A fitted model's guesses for known or invented materials (not simulated directly).

We ran ML-r2SCAN on F5RbS (Pnma) and found that its conduction-band effective mass is 3.3 m_e.